{"formula": "Fm-3m Pt(100) on Pbcn W2C(010)", "xc": "ML-r2SCAN+rVV10", "remark": "this method failed a lab check", "W_sep [J/m²]": 5.5}